Estimates for ideal, clean interfaces

| crystal | method | remark | work of separation [J/m²] |
|---|---|---|---|
| Ni3S2 (01-12)/ScAl3 (110) stack | ML-predicted r²SCAN+rVV10 | - | 3.47 |
| Cr3Si (100)/Na3OCl (100) stack | ML-predicted r²SCAN+rVV10 | this method failed a lab check: work of separation | 2.46 |
| SrMg (111)/Ge2ON2 (100) stack | ML-predicted r²SCAN+rVV10 | this method failed a lab check: work of separation | 3.69 |
| P63/mmc MoTe2(0001) on Pm-3m BaZrO3(100) | ML-predicted r²SCAN+rVV10 | - | 0.48 |